According to ML-PBEsol, CGaNV3 [P-3m1, No. 164] has an estimated Eg of 0.00 eV.
According to ML-r2SCAN, KO3Pa [R3c, No. 161] (300 K) has an isotopically pure κph of 3.6 W/(m·K).
At the ML-r2SCAN+rVV10 level, AsCrFMn [C2/m, No. 12] shows an unscreened plasma frequency of 2.07 eV.
At the ML-r2SCAN level, MgO8Si2Sn2 [Imma, No. 74] (remark: without LO-TO splitting) shows an ω_max(Γ) of 1033 cm^-1.
At the ML-r2SCAN level, a dilute Si solute in Ir [Fm-3m] shows an impurity solution energy relative to its pure element of -0.43 eV.
According to ML-HSE06 + SOC, In0.4375Ga0.5625Sb/In0.625Ga0.375As0.5Sb0.5 on GaSb(001) (remark: this method failed a lab check) has a conduction-band offset (In0.625Ga0.375As0.5Sb0.5 minus In0.4375Ga0.5625Sb) of -0.46 eV.
According to ML-r2SCAN+rVV10 with HSE06 band edges, single-layer WSSe (Se side down) supported on NbN(100) (remark: this method failed a lab check) has a barrier height ΦBn of 0.35 eV.
At the ML-r2SCAN+rVV10 with HSE06 band edges level, SrF2(110) on Mg3Sb2(10-11) shows a valence-band offset (SrF2 minus Mg3Sb2) of -6.70 eV.
At the ML-r2SCANh level, N6Si2TiZn3 [P31m, No. 157] shows a ΔEf of -0.88 eV/atom.
According to ML-HSE06 + SOC, the junction between Sn0.3125Pb0.6875 and Si on a (001) GaAs substrate (remark: this method failed a lab check) has a valence-band offset (Sn0.3125Pb0.6875 minus Si) of 1.00 eV.
At the ML-r2SCAN+rVV10 with HSE06 band edges level, Sr substituting for Na (Sr_Na) in Mg2NaP2Rb [P4mm, No. 99] (remark: further charges may be stable) shows a (0/−1) acceptor level above the valence band of 2.36 eV.
At the ML-r2SCAN level, CdCaMo2N4 [P-3m1] shows a bulk elastic modulus of 219 GPa.